Compound & Method & Remark & Formation energy [eV per atom] \\
\hline
glassy Zr0.44Al0.36Co0.2 & ML-DFT (r2SCAN) & a learned potential made the glass & -0.27 \\
amorphous As42Ge24Sc34 & ML-r2SCAN+rVV10 & a learned potential made the glass & -0.65 \\
AlYHfOxNy glass (Al:Y:Hf = 85:9:6, O:N = 56:44) & ML-r2SCAN+rVV10 & a learned potential made the glass & -2.42 \\
ZrAlOxNy glass (Zr:Al = 57:43, O:N = 50:50) & ML-r2SCAN+rVV10 & a learned potential made the glass & -2.44 \\